Estimates, from a fitted model

ML-estimated band gap E_g [electron volts]:
RbSc(SO3)2 [P63mc] is 5.5
FeGe0.75Si0.25O3 is 2.7
KMn0.97Cd0.03Sb is 0.8
Hf0.01Zr0.99W2O8 is 4.0
Sr2C(KCl)2 is 1.6
Ag3As0.66Sb0.34S3 is 2.0
LaTl0.92Rb0.08Se2 is 1.9
CeTlPbS4 [Pbca] is 1.4
K2Hg3Ge2O8 is 3.0
Cu0.5513Li0.1837Ga0.71Ge0.285S2 is 2.4
Cd3As1.73P0.27 is 0.13
CaAgScS3 is 2.3
KNdHgSe3 is 2.3
MgSe4Bi2 is 0.59
La1.96Y0.04SO6 is 6.5
SrBe2As2 is 1.4
BiBeAs0.9P0.1O is 0.77
Ag2Hg3S4 is 1.8
Cs0.1Rb1.9SnBr3Cl3 is 3.2
Y3O4 is 5.3
Tl2Zn3Te4 is 1.4
Ba3TeO2 is 3.1
Cs2AgBiBr1.72I4.28 is 2.0
ZnEu2Si2O7 is 3.0
Cs2GeWO6 is 4.1
Li0.95Na0.05Cl is 8.9
NiSb5Te8 is 0.27
LaZn2HgO8 is 3.2
Ga0.22In0.78P is 1.6
tin ditelluride [Pnma] is 0.31
Zn0.9Ba0.1O is 3.1
Sr2Ca0.3Ba0.7Te3 is 3.2